Learned estimates of DFT results for known or invented materials

When AgPtB in R3̄m is calculated with ML-r²SCAN, the plasma frequency is 3.67 eV.
When VSrTeO₆ in P3̄1c is calculated with ML-r2SCAN and HSE06, the electronic permittivity is 3.62.
When KNbO3/KTa0.5Nb0.5O3 on Ba0.5Pb0.5TiO3(001) is calculated with an ML model of a dielectric-dependent hybrid + spin-orbit coupling (remark: this method failed a lab check), the electron barrier from the first layer into the second is 0.29 eV.
When Al₂SiTe(3 1 2) in I4̄2d is calculated with ML-RPBE, the adsorption energy of N by RPBE is -0.22 eV.
We ran ML-r2SCAN+rVV10 on Al2GeS in I-42d and found that its static permittivity is 12.0.
We ran ML-r2SCAN+rVV10 on the (170) surface of Cu2Mg13Te14 in P2221 and found that its ionization energy is 5.12 eV.
We ran ML-r²SCAN on Pd₃₆IrMg₉Y₂ in P2/m and found that its phonon-limited resistivity at 300 K is 25.1 μΩ cm.
We ran ML-r2SCAN+rVV10 on Sc(0001) on MoO2(010) (tugarinovite structure) (remark: this method failed a lab check) and found that its work of separation is 4.32 J/m².
We ran ML-HSE on Ga5Ge3F22 in P1 and found that its predicted band gap is 5.01 eV.
We ran ML-r²SCAN on GaBeON in Pmc2₁ and found that its electronic permittivity is 4.17.
When the α-Bi₂Ti₄O₁₁(201̄)/tetragonal GeO₂(110) interface is calculated with ML-r2SCAN+rVV10 with HSE06 band edges, the valence offset (film less substrate) is 0.81 eV.
When single-layer PdSe₂ in contact with Rh(111) is calculated with ML-r2SCAN+rVV10 with HSE06 band edges (remark: this method failed a lab check), the electron barrier is 1.02 eV.